Machine-learning estimates, not calculations

* Fm-3m ZrB12(110) on P21/c Ba2TiO4(10-1): ML-predicted r²SCAN+rVV10 (remark: this method failed a lab check: work of separation) work of separation 2.03 J/m²
* orthorhombic Rb2ZnCl4(001) with a tetragonal Cu2CdSiTe4(103) overlayer: ML-predicted r²SCAN+rVV10 work of separation 0.29 J/m²
* monoclinic ZnWO4(010) with a L12 CuAu3(111) overlayer: ML-predicted r²SCAN+rVV10 (remark: this method failed a lab check: work of separation) work of separation 0.65 J/m²
* γ′-Cu3Al(100) with a β′-TaRu(110) overlayer: ML-predicted r²SCAN+rVV10 work of separation 4.1 J/m²
* orthorhombic HfSi(001) with a trigonal Ti2O(10-10) overlayer: ML-predicted r²SCAN+rVV10 work of separation 3.65 J/m²
* Ir(111) deposited on CaO(110): ML-predicted r²SCAN+rVV10 (remark: this method failed a lab check: a work of adhesion's change between two substrates) work of separation 1.67 J/m²
* orthorhombic BaH2(001) with an orthorhombic Pd3S(111) overlayer: ML-predicted r²SCAN+rVV10 (remark: this method failed a lab check: work of separation) work of separation 1.93 J/m²
* Fm-3m K2Te(110) on P-4m2 AlInP2(100) [zincblende (110)]: ML-predicted r²SCAN+rVV10 work of separation 0.62 J/m²
* tetragonal K2PtCl4(001) with a NaCl-type ThGe(100) overlayer: ML-predicted r²SCAN+rVV10 (remark: this method failed a lab check: work of separation) work of separation 0.81 J/m²
* fergusonite PrNbO4(22-1) with a cubic AlP(111)A overlayer: ML-predicted r²SCAN+rVV10 work of separation 1.47 J/m²
* cubic KCl(100) with a cubic Sc4C3(100) overlayer: ML-predicted r²SCAN+rVV10 work of separation 0.46 J/m²
* tetragonal Ca3BN3(110) with a bcc Nb(110) overlayer: ML-predicted r²SCAN+rVV10 (remark: this method failed a lab check: work of separation) work of separation 2.03 J/m²
* tetragonal ZrO2(001) with a cubic Mo3Ga(100) overlayer: ML-predicted r²SCAN+rVV10 (remark: this method failed a lab check: work of separation) work of separation 1.92 J/m²
* monoclinic AlNbO4(20-1) with a CsCl-type NdZn(100) overlayer: ML-predicted r²SCAN+rVV10 (remark: this method failed a lab check: work of separation) work of separation 2.03 J/m²
* hcp Os(10-11) with a cubic Ir(111) overlayer: ML-predicted r²SCAN+rVV10 work of separation 6.55 J/m²
* orthorhombic TlI(001) with a cubic MgSe2(110) overlayer: ML-predicted r²SCAN+rVV10 work of separation 0.72 J/m²